Predictions of a model fitted to DFT for materials that may not exist (not calculations):

ML-r2SCAN+rVV10 shifted to the HSE06 gap predicts that Ag1 Br6 Gd1 Na2 [P2_1/c] has a refractive index at 589 nm of 1.85.